Predictions of a model fitted to DFT for real and hypothetical materials.

| compound | symmetry | theory | result |
|---|---|---|---|
| monoclinic Zn2PH16C16O | P2_1/m, no. 11 | ML-r2SCAN+rVV10 shifted to the HSE06 gap | photon energy at which the direct absorption coefficient reaches 10 μm⁻¹ 3.22 eV |
| tetragonal SmPd4Au4 intermetallic | I4/mmm, no. 139 | ML-DFT (r2SCAN) | interband contribution to ε2 at 1.25 eV 25.3 |
| tetragonal Sr2Ca2Si2NiPd12Pt | P4/nmm, no. 129 | ML-DFT (r2SCAN) | lowest bulk plasmon energy 10.4 eV |
| cubic AgFePtSn intermetallic | F-43m, no. 216 | ML-DFT (r2SCAN) | total density of states (TDOS) at EF 0.433 per eV per atom |